Values estimated by a neural network for real and hypothetical materials (not first-principles results).

ML-r²SCAN run on Ba6 Nb2 Pd15 Ta4 Zn3 (No. 107) finished: reflectivity at 650 nm = 50.2 %
ML-r²SCAN run on Ba6 Hf2 Y1 (No. 42) finished: reflectivity at 650 nm = 54.8 %
ML-r²SCAN run on As3 C1 Te3 Y8 (No. 166) finished: reflectivity at 650 nm = 23.0 %
ML-r²SCAN run on Ag1 Ba4 N2 Zn1 (No. 38) finished: reflectivity at 650 nm = 39.4 %
ML-r2SCAN+rVV10 run on Ba2 Bi7 Pd3 Pt3 Ti6 Zr1 (No. 10) finished: reflectivity at 650 nm = 49.7 %
ML-r²SCAN run on In1 S6 Ta3 (No. 193) finished: reflectivity at 650 nm = 24.5 %
ML-r²SCAN run on Be17 Mo2 (No. 166) finished: reflectivity at 650 nm = 52.9 %
ML-r²SCAN run on ZrMgGaAl (P-3) finished: reflectivity at 650 nm = 53.0 %
ML-r²SCAN run on Pd2S2Sb (P21/m) finished: reflectivity at 650 nm = 47.5 %
ML-r²SCAN run on C2 In1 Nb4 Te1 (No. 22) finished: reflectivity at 650 nm = 51.7 %
ML-r²SCAN run on C1 Ge1 La2 Mg1 (No. 123) finished: reflectivity at 650 nm = 45.1 %
ML-r²SCAN run on Ge1 Rh4 Sn3 (No. 123) finished: reflectivity at 650 nm = 53.9 %
ML-r²SCAN run on Ru1 V2 W1 (No. 123) finished: reflectivity at 650 nm = 63.0 %
ML-r²SCAN run on Rh7 Si4 Ti3 (No. 146) finished: reflectivity at 650 nm = 53.1 %
ML-r²SCAN run on YNi4CoGa2 (R-3m) finished: reflectivity at 650 nm = 64.0 %
ML-r²SCAN run on Ba1 Cu1 Pt1 Si2 Y1 (No. 69) finished: reflectivity at 650 nm = 56.3 %
ML-r²SCAN run on HfSb3Mo2 (Cm) finished: reflectivity at 650 nm = 50.5 %
ML-r²SCAN run on Co1 Cu1 Ru1 Si1 (No. 216) finished: reflectivity at 650 nm = 60.0 %
ML-r²SCAN run on Ag1 Zr5 (No. 189) finished: reflectivity at 650 nm = 63.1 %
ML-r²SCAN run on Al9 Mn2 Sc1 (No. 123) finished: reflectivity at 650 nm = 58.9 %
ML-r²SCAN run on Ga2 Pd3 Pt1 Sc3 (No. 189) finished: reflectivity at 650 nm = 50.0 %
ML-r²SCAN run on Al4 Ga1 Zn2 Zr1 (No. 123) finished: reflectivity at 650 nm = 63.3 %
ML-r²SCAN run on Au3 Sn2 Y1 (No. 12) finished: reflectivity at 650 nm = 64.0 %
ML-r²SCAN run on Sr2Au7Ge (P-4m2) finished: reflectivity at 650 nm = 64.7 %
ML-r²SCAN run on Np1 Pd1 Se3 (No. 62) finished: reflectivity at 650 nm = 41.0 %
ML-r²SCAN run on Ba1 Mn2 Pd10 (No. 69) finished: reflectivity at 650 nm = 56.3 %
ML-r²SCAN run on Ni2 Si2 Y1 (No. 129) finished: reflectivity at 650 nm = 48.6 %
ML-r²SCAN run on Ag3 Rh9 Si2 Y3 (No. 189) finished: reflectivity at 650 nm = 58.2 %
ML-r²SCAN run on Al1 Au2 Hf1 (No. 225) finished: reflectivity at 650 nm = 60.0 %
ML-r²SCAN run on In2 Pd1 Sc1 (No. 63) finished: reflectivity at 650 nm = 55.1 %
ML-r²SCAN run on Ga3 In3 Mg2 Pt1 (No. 2) finished: reflectivity at 650 nm = 75.5 %
ML-r2SCAN+rVV10 run on Ca2YNiTe4 (P2/m) finished: reflectivity at 650 nm = 24.5 %